Estimates, from a fitted model

Columns: ML-estimated band gap [eV]; ML-estimated modulus of elasticity [GPa]
RbNb3(WO6)2: 1.9 157
In2Ag5GeAu3S12: 1.6 37.4
Dy3LuSe6 [Pnnm, no. 58]: 1.4 81
Sc2SrTe4: 1.0 59
Sr2NaBeB3O8 [P2_1/c, no. 14]: 5.8 96
InAg0.85Li0.15S2: 1.9 47.0
Fe1.87Cr0.13O3: 2.1 206
Ba2Sb0.82As1.18S5: 1.9 42.0
KAg2As3Se6: 1.8 29.2
Al0.9Ga0.1As0.6Sb0.4: 1.6 90
RbDy2HfAg3Se7: 1.5 58
Cs0.85Ag0.15F: 5.1 26.8
ordered Mg0.25Cd0.75Te: 1.9 36.2
Au0.5Mn0.5N: 1.1 156
Bi0.36Sb1.64Te3: 0.18 49.2
BaAuClO: 3.3 32.3